Surrogate-model predictions

| formula | theory | interfacial work of separation [J/m²] |
|---|---|---|
| AuSn(0001) (P6₃/mmc)/YB₂(11-20) (P6/mmm) | estimated r2SCAN+rVV10 | 2.67 |
| In(110) (I4/mmm)/YB₁₂(100) (Fm-3m) | estimated r2SCAN+rVV10 | 1.92 |